Output of a DFT surrogate for known or invented materials (not calculations).

Within ML-DFT-HSE06, CaGe(PO4)2 (C2/c) is found to have an estimated band gap of 6.49 eV.
Within ML-DFT-PBEsol, Ag<sub>2</sub>La<sub>8</sub>Sn (No. 12) is found to have a formation energy of -0.23 eV/atom.